{"formula": "LaNb4O21Sr6V3", "sg": "P-3m1", "xc": "ML-r2SCAN+U and HSE06", "total integrated IR intensity [km/mol]": 42169}